Formula & Space group & System & Method & Remark & Result \\
\hline
monoclinic ZnMgPN$_{3}$ & Cc, monoclinic & - & ML-r2SCAN shifted to the HSE06 gap & - & direct absorption edge (α = 10 μm⁻¹) 6.03 eV \\
hexagonal Zr-W-Rh compound Zr$_{9}$W$_{4}$Rh & P6$_{3}$/mmc, hexagonal & - & ML-r2SCAN & - & Im ε$_{inter}$ at ħω = 0.75 eV 69 \\
RbLaMnTe3 & Cmcm & - & ML-r2SCAN+rVV10 & - & total magnetic moment per atom 0.000 μ_B/atom \\
AlZn2Ni2P3O13 & Pnma & - & ML-HSE06 & - & optical anisotropy Δn 0.018 \\
monoclinic Mn$_{2}$Fe$_{3}$W$_{5}$F$_{30}$ (manganese iron tungsten fluoride) & C2, monoclinic & - & ML-r2SCAN+U shifted to the HSE06 gap & - & direct absorption edge (α = 1 μm⁻¹) 2.06 eV \\
monoclinic BaIn$_{2}$As$_{4}$O$_{14}$ & C2/c, monoclinic & - & ML-r2SCAN & - & refractive index 1.75 \\
Sr2GdFeO5 & Cmc21 & - & ML-r2SCAN+U & - & specific heat at constant volume at 298 K 0.398 J g⁻¹ K⁻¹ \\
orthorhombic CsTbCdTe$_{3}$ (cesium terbium cadmium telluride) & Cmcm, orthorhombic & - & ML-r2SCAN+rVV10 & - & vibrational free energy at 298 K -74 meV/atom \\
cubic Mg-Zr-Rh-Pd compound MgZrRhPd & F-43m, cubic & - & ML-r2SCAN & - & root mean square (RMS) electron velocity on the Fermi surface 5.52 ×10⁵ m/s \\
tetragonal Sn$_{5}$Ag$_{6}$Zn$_{3}$Se$_{12}$S$_{6}$ & I-42m, tetragonal & - & ML-r2SCAN+rVV10 & - & total magnetic moment per atom 0.000 μ_B/atom \\
rhombohedral SrCaSi$_{4}$Ag$_{2}$ & R-3, rhombohedral & - & ML-r2SCAN & - & minimum Drude plasma frequency over polarization directions 1.77 eV \\
trigonal La$_{2}$Ta$_{9}$Nb$_{4}$N$_{14}$ (lanthanum tantalum niobium nitride) & P-3m1, trigonal & - & ML-r2SCAN & - & Im ε$_{inter}$ at ħω = 1 eV 35.2 \\
hexagonal ReK$_{2}$At$_{6}$ & P6$_{3}$/mcm, hexagonal & - & ML-r2SCAN+rVV10 & - & predicted V(dE_g/dV) 1.72 eV \\
tetragonal Mg$_{2}$TeSe & I-42d, tetragonal & Te-site Sb (SbTe) & ML-r2SCAN+rVV10, against HSE06's band edges & - & deepest defect level measured from the nearest band edge 1.50 eV \\
tetragonal Sc-Mg-Au-Sn compound ScMg$_{2}$AuSn & I4mm, tetragonal & - & ML-r2SCAN & - & elastic anisotropy (universal index) 0.76 \\
trigonal BaSn$_{2}$As$_{2}$ (barium tin arsenide) & P-3m1, trigonal & - & ML-r2SCAN & - & vibrational free energy at 1000 K -500 meV/atom \\
monoclinic Ge$_{14}$H$_{19}$FO & P2$_{1}$/m, monoclinic & - & ML-r2SCAN + SOC & - & conduction-band spin splitting Δ$_{c}$ 0.0 meV \\
hexagonal Sm-Y compound Sm$_{7}$Y$_{3}$ & P6$_{3}$mc, hexagonal & - & ML-r2SCAN & - & elastic stiffness constant C$_{33}$ 67 GPa \\
film of SiO$_{2}$(101) [P4$_{1}$2$_{1}$2] on ZrSi(111) & - & - & ML-r2SCAN+rVV10 & - & shortest interatomic distance across the interface 1.86 Å \\
trigonal MgBa$_{4}$O$_{5}$ (magnesium barium oxide) & P3m1, trigonal & - & ML-r2SCAN & - & maximum longitudinal piezoelectric coefficient e$_{33}$* 1.16 C/m2 \\
tetragonal La-Ga-In compound LaGa$_{2}$In$_{9}$ & P4/mmm, tetragonal & - & ML-r2SCAN & - & light transmittance τ$_{v}$ of a 10 nm layer 14.4 % \\
ilmenite-type MgNaCl$_{3}$ & - & - & ML-r2SCAN+rVV10 & - & total magnetic moment per atom 0.000 μ_B/atom \\
tetragonal Mg$_{2}$SeO & P-4m2, tetragonal & Se self-interstitial (Se$_\text{i}$) & ML-r2SCAN+rVV10 with HSE06 band edges & further charges may be stable & (1+/0) level's depth below the conduction band minimum 2.51 eV \\
Ca3B2S6 & C2/c & - & ML-r2SCAN & - & Debye temperature Θ$_{D}$ based on the mean phonon frequency ⟨ω⟩ 555 K \\